Values estimated by a neural network for possibly hypothetical materials (not calculations).

[ML-HSE06] amorphous GaGeTe (atomic ratio Ga:Ge:Te = 7:12:81) (remark: a learned potential made the glass): estimated gap without tail states = 1.23 eV
[ML-HSE06] amorphous GeSiSeS (atomic ratio Ge:Si:Se:S = 47:14:9:30) (remark: a learned potential made the glass): estimated gap without tail states = 1.82 eV
[ML-r2SCAN+D3] amorphous Ge25As16Si10Se49 (remark: a learned potential made the glass): estimated gap without tail states = 1.59 eV
[ML-HSE06] amorphous Al–Si–O–N (22.5 at.% Al, 15.6 at.% Si, 55.7 at.% O and 6.2 at.% N) (remark: a learned potential made the glass): estimated gap with tail states = 4.77 eV
[ML-HSE06] amorphous GeSbS (atomic ratio Ge:Sb:S = 10:83:7) (remark: a learned potential made the glass): estimated gap without tail states = 1.25 eV
[ML-HSE06] amorphous Mg–Si–La–O (18.5 at.% Mg, 13.1 at.% Si, 9.4 at.% La and 58.9 at.% O) (remark: a learned potential made the glass): estimated gap with tail states = 5.40 eV
[ML-r2SCAN+D3] amorphous GaSbSeS (atomic ratio Ga:Sb:Se:S = 6:12:33:49) (remark: a learned potential made the glass): estimated gap without tail states = 1.30 eV
[ML-r2SCAN+D3] amorphous GeSbTe (atomic ratio Ge:Sb:Te = 12:5:83) (remark: a learned potential made the glass): estimated gap without tail states = 0.90 eV
[ML-HSE06] amorphous Al–Si–Y–O (17.4 at.% Al, 11 at.% Si, 9.5 at.% Y and 62.2 at.% O) (remark: a learned potential made the glass): estimated gap with tail states = 5.55 eV
[ML-HSE06] amorphous Ga–Mg–O–N (41.3 at.% Ga, 2.2 at.% Mg, 41.3 at.% O and 15.3 at.% N) (remark: a learned potential made the glass): estimated gap with tail states = 3.21 eV
[ML-HSE06] amorphous GeTeSe (atomic ratio Ge:Te:Se = 36:16:48) (remark: a learned potential made the glass): estimated gap without tail states = 1.77 eV
[ML-r2SCAN+D3] amorphous GeSiS (atomic ratio Ge:Si:S = 12:8:80) (remark: a learned potential made the glass): estimated gap without tail states = 2.51 eV
[ML-r2SCAN+D3] amorphous AsSeS (atomic ratio As:Se:S = 35:42:23) (remark: a learned potential made the glass): estimated gap without tail states = 1.82 eV
[ML-r²SCAN] amorphous La–Si–O–N (21 at.% La, 16.5 at.% Si, 58.8 at.% O and 3.8 at.% N) (remark: a learned potential made the glass): estimated gap with tail states = 3.96 eV
[ML-r2SCAN+D3] amorphous GaGeAsSeS (atomic ratio Ga:Ge:As:Se:S = 12:20:37:6:25) (remark: a learned potential made the glass): estimated gap without tail states = 1.52 eV
[ML-HSE06] amorphous Si–Ti–Al–O–N (28.7 at.% Si, 5.3 at.% Ti, 3.8 at.% Al, 39.2 at.% O and 23 at.% N) (remark: a learned potential made the glass): estimated gap with tail states = 3.09 eV